- SrTeO3 (space group R3m, #160): ML-r2SCAN, of the electrons alone, at long wavelengths index of refraction (n) 1.83
- SrAgTaS4 (space group P21/m): ML-r2SCAN and r2SCAN+rVV10 index of refraction (n) 2.31
- CsHSO4 (space group P21/c, #14): ML-r2SCAN index of refraction (n) 1.513
- Fr2Tl4Mo6O21 (space group Cmc21): ML-r2SCAN and HSE06 index of refraction (n) 1.93